Neural-network predictions for real and hypothetical materials

Compound; Symmetry; Functional; Remark; Predicted band gap Eg [eV]
MgZnI4; I41cd; ML-DFT-HSE06; -; 4.1
CdHfO3·H2O; Amm2; ML-DFT-HSE06; -; 4.2
TbInSiO5; Pbca; ML-DFT-HSE06; 4f levels left out; 4.9
YLaBi2; No. 160; ML-DFT-HSE06; -; 0.0
Ho5Mg24; No. 217; ML-DFT-HSE06; 4f levels left out; 0.0
Rb2NaGaAs2; No. 72; ML-DFT-HSE06; -; 1.6
Zr5Pt2Au3Ga3Sn2; Imm2; ML-HSEsol; -; 0.7
ZnZr2WO8; No. 2; ML-DFT-HSE06; -; 4.2
Li4MoO5; No. 9; ML-DFT-HSE06; -; 4.3
KNiVO4; No. 91; ML-DFT-HSE06; -; 4.2
CuMgBeAlS4; I-4; ML-DFT-HSE06; -; 3.6
YGaO3; No. 62; ML-evGW0; -; 6.8
LiScHf2Se6; No. 162; ML-DFT-HSE06; -; 1.5
KCa2In3SeCl8; No. 15; ML-DFT-HSE06; -; 3.4
Na4ReN3; No. 9; ML-DFT-HSE06; -; 2.9
Mg3Mo2O9; C2/c; ML-HSEsol; -; 4.9
YAg2Sn4BO12; No. 9; ML-DFT-HSE06; -; 2.2
TiCoH3; C2; ML-DFT-HSE06; -; 0.4
Pa2SeO6; No. 113; ML-DFT-HSE06; -; 3.0
MnInHfS3; No. 63; ML-DFT-HSE06; -; 0.0
CsOF·F2O; No. 36; ML-DFT-HSE06; -; 4.2
Cd2Sn3Pt21Au2S10; No. 121; ML-DFT-HSE06; -; 0.0
Mg2ZrO4; No. 13; ML-DFT-HSE06; -; 5.8
W4S9; No. 14; ML-DFT-HSE06; -; 1.7
RbCePr3Be2H17; No. 166; ML-DFT-HSE06; 4f levels left out; 2.3
CaMg2ZnF8; No. 65; ML-DFT-HSE06; -; 8.1
TePb3Se2F18; No. 7; ML-DFT-HSE06; -; 5.3
TiSnO4; No. 88; an ML model of an optimally tuned hybrid with spin-orbit coupling; -; 4.6
LaAcO2I2; Pmma; ML-DFT-HSE06; -; 4.5
Ca12TaCr2Ni6; No. 139; ML-DFT-HSE06; -; 0.0
RbGdHf2Hg2N2O4; C2/m; ML-DFT-HSE06; -; 2.5
MgGe2O5; Pnna; ML-DFT-HSE06; -; 4.7